Values estimated by a neural network for real and hypothetical materials.

With ML-r2SCAN meta-GGA, we obtain for NaInF4 (P31) an energy of formation of -2.9 eV/atom.
With ML-r²SCAN+rVV10, we obtain for the (21-1) surface of Cs2MgPbBr6 (P21/c) a surface energy of 0.3 J/m2.
Calculations on oxygen at the arsenic position in ZnGeAs₂ (I-42d) with ML-HSE06 hybrid DFT (remark: further charges may be stable) yield a transition level above valence band (0/-1) of 0.5 eV.
Calculations on Hf₃Zn₇Cu₂Pd₅ (P-3m1) with ML-r2SCAN meta-GGA yield a bulk modulus of 143 GPa.
Calculations on Ba₂Th₃N₄ (01-13) (P-3m1) with ML-r2SCAN meta-GGA yield a surface energy of 0.6 J/m2.
With ML-r2SCAN meta-GGA, we obtain for amorphous Ti47La30Ge12Ta11 oxide (remark: a learned potential made the glass) a formation energy of -3.1 eV/atom.
With ML-HSE06 hybrid DFT, we obtain for CrCO₃ (001) (Pnma) (from the bulk band edges) an ionization energy of 5.8 eV.
Calculations on Hg₂Te (P-4m2) with ML-r²SCAN+rVV10 yield an energy of formation of 0.0 eV/atom.
Calculations on GaN/In0.0625Ga0.9375N on Al0.1875Ga0.8125N(10−10) with ML-HSE06 + spin-orbit coupling (remark: this method failed a lab check) yield an electron barrier from the first layer into the second of -0.2 eV.
Calculations on Mg₄Ni₃Al (R-3m) with ML-r2SCAN meta-GGA yield a shear modulus of 42 GPa.
Calculations on BeIn₂P₂ (R-3m) with ML-r2SCAN meta-GGA yield an electronic permittivity of 12.
With ML-r2SCAN meta-GGA, we obtain for Sr₅Sn₂As₄P₂ (Pbam) a predicted band gap of 0.4 eV.
Calculations on the In(101)–YAlO₃(001) (orthorhombic perovskite structure) interface with ML-r²SCAN+rVV10 (remark: this method failed a lab check) yield a work of separation of 0.7 J/m².
With ML-r2SCAN meta-GGA, we obtain for K5AlO4 (P21/c) (temperature: 300) a mean lattice thermal conductivity with one isotope of each element at 300 K by the Boltzmann equation in r2SCAN of 1.1 W/(m K).
With ML-r2SCAN meta-GGA, we obtain for the PtAg–a-Al₂O₃ interface (remark: a learned potential made the glass; this method failed a lab check) an effective work function of 4.4 eV.
With ML-HSE06 hybrid DFT, we obtain for CaFePb₂W₂O₁₁ (P4/mmm) a predicted band gap of 1.8 eV.
Calculations on Pt₆As₂O₉ (2-1-12) (P-31c) with ML-r2SCAN meta-GGA yield a surface energy of 0.8 J/m2.
Calculations on a-SiO₂/a-HfO₂ (oxide layer: 75% V + 25% Th) with ML-r2SCAN meta-GGA (remark: a learned potential made the glass; this method failed a lab check; the HfO2 is largely crystalline) yield a threshold shift of -0.24 V.
Calculations on LiHgOCl (Pmma) (temp. 300 K) with ML-r2SCAN meta-GGA yield an isotopically pure lattice thermal conductivity of 1.9 W/(m K).
Calculations on an In(110) (I4/mmm) contact on Cs₂O(0001) (R-3m) with ML-r²SCAN+rVV10 with HSE06 band edges (remark: this method failed a lab check) yield an electron barrier of 1.6 eV.
With ML-r2SCAN meta-GGA, we obtain for Ni at infinite dilution in Al (P6₃/mmc) a heat of solution from its element of -0.8 eV.
Calculations on the Sr(001)–KBr(001) (rock salt structure) interface with ML-r²SCAN+rVV10 (remark: this method failed a lab check) yield a work of separation of 0.2 J/m².
Calculations on Sn(100)/ML MoSi₂N₄ with ML-r²SCAN+rVV10 yield a unrelaxed work of separation of 0.3 J/m².
With ML-HSE06 hybrid DFT, we obtain for Li₇Fe₁₁O₂₀ (C2/m) a predicted band gap of 2.5 eV.